Neither calculated nor measured, every value below is a machine-learned model's estimate of what the named method would find. Some random noise has been added.

When Al occupying one Ge site at the Cu/Ge(001) interface (remark: an idealized interface) is treated with ML-DFT-r2SCAN, the best-site segregation energy is -0.5 eV.
The table lists the ML-DFT-r2SCAN segregation energy (final minus initial energy as the dopant leaves the semiconductor interior for the best interface site) for a single Cr interstitial at the interface of SiGe(001) with an overlayer of HfGe (remark: an idealized interface) as -1.86 eV.
Entry for the Hf interstitial at the interface that Si(001) forms with Mg (hcp) (remark: an idealized interface): ML-DFT-r2SCAN interface segregation energy (lowest-energy interface site minus semiconductor bulk site) = -1.4 eV.
As for TaSi₂ on Ge(111) with a single Al interstitial at the interface (remark: an idealized interface), the minimum segregation energy (interface minus semiconductor interior, at the most favourable site) with ML-DFT-r2SCAN comes out at -2.6 eV.
Modelling an interface between NiSi and Ge(001) containing one Sn atom in place of a host Ge atom (remark: an idealized interface) with ML-DFT-r2SCAN, one finds that the segregation energy (final minus initial energy as the dopant leaves the semiconductor interior for the best interface site) is -0.7 eV.
If you need the energy of segregation (dopant at the optimal interface site minus dopant in the semiconductor) for substitutional Ga located at the Ge(110)/Li boundary (remark: an idealized interface), ML-DFT-r2SCAN gives about -0.44 eV.
The ML-DFT-r2SCAN number for the bulk-to-interface segregation energy of an interstitial Ta atom at an interface site in the ScB₂/SiGe(001) stack (remark: an idealized interface) is -2.4 eV.
Note that the ML-DFT-r2SCAN interface segregation energy for an extra Li atom between lattice sites where amorphous Hf₀.₇Ga₀.₃O₁.₈₅ meets SiGe₃(001) (remark: an idealized interface; a learned potential made the glass) is -2.3 eV.
Within ML-DFT-r2SCAN, the segregation energy (minimum dopant energy over interface sites minus its energy within the semiconductor) for the TaMoN (relaxed from COD 1525430)/Ge(001) heterointerface hosting an interstitial Na atom (remark: an idealized interface) comes to -2.06 eV.
For reference, the ML-DFT-r2SCAN interfacial dopant segregation energy for an interstitial O atom at the junction of ScRh₃ and Si(110) (remark: an idealized interface) is about -0.7 eV.
Within the ML-DFT-r2SCAN approximation, the dopant segregation energy (best interface site relative to the semiconductor interior, negative if the interface is preferred) for an interstitial Al atom placed at the V₅Si₃-on-Ge(001) interface (remark: an idealized interface) takes the value about -2.8 eV.
In the case of the Mn interstitial placed at the ZrSi₂-on-SiGe(110) interface (remark: an idealized interface), the segregation energy (negative when the best interface site is more stable than a site inside the semiconductor) from ML-DFT-r2SCAN is -2.3 eV.
ML-DFT-r2SCAN puts the segregation energy (final minus initial energy as the dopant leaves the semiconductor interior for the best interface site) for the ZrC/Si(110) heterointerface hosting Te on a host lattice site (remark: an idealized interface) at -1.4 eV.
